1. tetragonal Hf₂Mg₃Sb₆O₂₂ (103) surface (I4̄2m, no. 121), from the bulk band edges: ML-r2SCAN valence band maximum below the vacuum level 7.5 eV
2. orthorhombic Cr₅Mo (111) surface (Cmmm, no. 65): ML-r2SCAN+rVV10 work function Φ 4.1 eV
3. InCo4Ni7 (P-1), (011) surface: an ML model of the study of adsorption in HSE06 (starting from r2SCAN+rVV10's structures) ΔE_S* (HSE06) -2.0 eV
4. (Al₂O₃)₀.₅₉(Ga₂O₃)₀.₃₇(La₂O₃)₀.₀₄ glass: ML-r2SCAN (remark: a learned potential made the glass) predicted band gap Eg including band-tail states 3.7 eV